amorphous gallium-selenium (4 at.% Ga and 96 at.% Se) was studied in ML-r²SCAN (remark: a learned potential made the glass), where its static dielectric constant equals 8.6.
Within ML-r²SCAN, the (131) surface of TaNb2Au (Cmmm) is found to have an E_vac − EF of 4.50 eV.
CdHg₂S₃ (Cc, #9) was studied in ML-r²SCAN+rVV10 (remark: without LO-TO splitting), where its highest-frequency Γ mode without LO–TO splitting equals 295 1/cm.
a film of crystalline Ti₃MoN₄ on a-SiO₂ was studied in ML-r²SCAN (remark: a learned potential made the glass), where its work per unit area to separate the interface without relaxation equals 0.78 J/m².
a-Si₂₁Al₅.₆P₄.₂Sr₄.₂O₆₅ was studied in ML-r²SCAN+rVV10 (remark: a learned potential made the glass), where its ΔE_form equals -2.99 eV atom⁻¹.
A neutral missing Zn atom in Ga₃Zn (P4₂/mnm, #136) (Zn-rich conditions) was studied in ML-r²SCAN, where its defect formation enthalpy ΔHf equals 0.22 eV.
Within ML-r²SCAN, a (01-12)-oriented Gd₆O₁₂W surface (R-3, #148) is found to have a r²SCAN ΔE_ads(S) of -0.17 eV.
the CaMg₂Sb₂ (0001)/rhombohedral Al₂O₃ (0001) interface, lattice match 2 was studied in ML-r²SCAN+rVV10 with HSE06 band edges, where its valence-band offset (CaMg₂Sb₂ minus Al₂O₃) equals 4.62 eV.
CdO₆Zn₂Zr₆ (Pmmn, #59) was studied in ML-r²SCAN, where its ΔHf equals -2.33 eV atom⁻¹.
the Sr₂NBr (0001)/BeSe (111)A interface, lattice match 3 was studied in ML-r²SCAN+rVV10 with HSE06 band edges, where its valence-band offset (Sr₂NBr minus BeSe) equals 0.26 eV.
Within ML-r²SCAN+rVV10 with HSE06 band edges, a Zn antisite on the Te site in ordered Mg₀.₅Zn₀.₅Te (Pmn2₁, #31) (remark: further charges may be stable) is found to have a trap level Et − Ev (0/−1) of 1.77 eV.
Within ML-r²SCAN, O-doped Cu at 600 K is found to have a free energy of grain boundary segregation of -0.84 eV.
Within ML-r²SCAN+rVV10 with HSE06 band edges, Pd₂₀Te₇ (01-12)/rhombohedral Al₂O₃ (01-12) (remark: this method failed a lab check) is found to have an n-type barrier height of 4.47 eV.
a (110)-oriented russellite Bi₂O₆W surface (from the bulk band edges) was studied in ML-HSE, where its valence band maximum below the vacuum level equals 6.88 eV.
monolayer MoSSe (Se side down) on Tl(10-10) was studied in ML-r²SCAN+rVV10, where its energy per unit area to separate the interface into unrelaxed slabs equals 0.41 J/m².
Within ML-r²SCAN+rVV10, GdAlO₃ (001) on Ba₃In₂O₆ (001) (remark: this method failed a lab check) is found to have an interface separation energy of 1.18 J/m².
Within ML-r²SCAN with HSE06 band edges, TaRh₃ in contact with 6H-SiC (000-1) (remark: this method failed a lab check) is found to have an n-type barrier height of 0.99 eV.
Within ML-r²SCANh, Li₃Mg₂O₆Sb (C2/m, #12) is found to have a predicted bandgap of 5.69 eV.
Within ML-r²SCAN with HSE06 band edges, Mg replacing Ga in AgGaSe₄Zn₂ (I-42m, #121) (Δμ at the growth limit of lowest defect ΔHf) (remark: further charges may be stable) is found to have a defect formation energy at mid-gap of 0.31 eV.
Al₃As₈GaNa₄Sr₁₂Te₈ (C2/m, #12) was studied in ML-r²SCAN+rVV10, where its predicted bandgap equals 1.29 eV.
Within ML-r²SCAN, Be₂Cd₃O₅ (Cmc2₁, #36) (remark: without LO-TO splitting) is found to have a highest-frequency Γ mode without LO–TO splitting of 791 1/cm.
Ni28Au12Si2Ge21 (P-1) was studied in ML-r²SCAN, where its elastic shear modulus equals 38.8 GPa.
Within ML-r²SCAN, BiLi₂Mo₂O₁₀ (P-1, #2) is found to have an electron effective mass m* of 13.3 m_e.
Within ML-r²SCAN+rVV10, Bi₄La₅S₅Y₅ (Immm, #71) is found to have a plasma energy ħω_p of 2.93 eV.